amorphous 41.1Nb2O5·45SiO2·14Bi2O3 / ML-r²SCAN with HSE06's shift (remark: a learned potential made the glass; this method failed a lab check) / predicted Tauc gap 4.2 eV
amorphous Hf0.89B0.11O0.778N0.778 / ML-r²SCAN with HSE06's shift (remark: a learned potential made the glass; this method failed a lab check) / predicted Tauc gap 3.3 eV
amorphous 73.9Al2O3·19.8SrO·6.3Sc2O3 / ML-r²SCAN with HSE06's shift (remark: a learned potential made the glass; this method failed a lab check) / predicted Tauc gap 5.7 eV
amorphous Al32Si29Mg28B11 oxide / ML-r²SCAN with HSE06's shift (remark: a learned potential made the glass; this method failed a lab check) / predicted Tauc gap 6.0 eV
amorphous Hf$_{0.76}$Si$_{0.15}$Ta$_{0.09}$ON$_{0.7}$ / ML-r²SCAN with HSE06's shift (remark: a learned potential made the glass; this method failed a lab check) / predicted Tauc gap 3.5 eV
amorphous 34.2In2O3·49.7SiO2·16.1WO3 / ML-r²SCAN with HSE06's shift (remark: a learned potential made the glass; this method failed a lab check) / predicted Tauc gap 3.9 eV
amorphous Ge15Se40S45 / ML-r²SCAN with HSE06's shift (remark: a learned potential made the glass; this method failed a lab check) / predicted Tauc gap 2.0 eV
amorphous Si57Mg22Co12B9 oxide / ML-r²SCAN with HSE06's shift (remark: a learned potential made the glass; this method failed a lab check) / predicted Tauc gap 5.0 eV
amorphous Si0.77P0.12La0.11O0.617N0.925 / ML-r²SCAN with HSE06's shift (remark: a learned potential made the glass; this method failed a lab check) / predicted Tauc gap 4.8 eV
amorphous Ge35Te21S44 / ML-r²SCAN with HSE06's shift (remark: a learned potential made the glass; this method failed a lab check) / predicted Tauc gap 1.1 eV
amorphous Ge19As3Te56S22 / ML-r²SCAN with HSE06's shift (remark: a learned potential made the glass; this method failed a lab check) / predicted Tauc gap 0.8 eV
amorphous 47ZrO2·33TiO2·20SiO2 / ML-r²SCAN with HSE06's shift (remark: a learned potential made the glass; this method failed a lab check) / predicted Tauc gap 4.4 eV
amorphous In62Ga16Ti11Sn11 oxide / ML-r²SCAN with HSE06's shift (remark: a learned potential made the glass; this method failed a lab check) / predicted Tauc gap 2.7 eV
amorphous K42Si39P12B7 oxide / ML-r²SCAN with HSE06's shift (remark: a learned potential made the glass; this method failed a lab check) / predicted Tauc gap 6.2 eV
amorphous Y70Hf21Si9 oxynitride with 12% N / ML-r²SCAN with HSE06's shift (remark: a learned potential made the glass; this method failed a lab check) / predicted Tauc gap 4.2 eV
amorphous As13Sb26Se61 / ML-r²SCAN with HSE06's shift (remark: a learned potential made the glass; this method failed a lab check) / predicted Tauc gap 1.4 eV
amorphous Ge52In11S28Te9 / ML-r²SCAN with HSE06's shift (remark: a learned potential made the glass; this method failed a lab check) / predicted Tauc gap 0.4 eV
amorphous 70.1SiO2·16.9SrO·7.9P2O5·5.1Al2O3 / ML-r²SCAN with HSE06's shift (remark: a learned potential made the glass; this method failed a lab check) / predicted Tauc gap 7.0 eV
amorphous Si39Au31Zn30 oxide / ML-r²SCAN with HSE06's shift (remark: a learned potential made the glass; this method failed a lab check) / predicted Tauc gap 3.6 eV
amorphous Ge7Te2Se91 / ML-r²SCAN with HSE06's shift (remark: a learned potential made the glass; this method failed a lab check) / predicted Tauc gap 1.5 eV
amorphous 26.8Al2O3·55.1HfO2·18.1La2O3 / ML-r²SCAN with HSE06's shift (remark: a learned potential made the glass; this method failed a lab check) / predicted Tauc gap 5.7 eV
amorphous Ge26Se27Te47 / ML-r²SCAN with HSE06's shift (remark: a learned potential made the glass; this method failed a lab check) / predicted Tauc gap 0.8 eV
amorphous 36.2Ta2O5·39.1TiO2·8.7Sc2O3·15.9ZrO2 / ML-r²SCAN with HSE06's shift (remark: a learned potential made the glass; this method failed a lab check) / predicted Tauc gap 4.4 eV
amorphous 44.6GeO2·15.9Nb2O5·28PbO·11.5La2O3 / ML-r²SCAN with HSE06's shift (remark: a learned potential made the glass; this method failed a lab check) / predicted Tauc gap 4.1 eV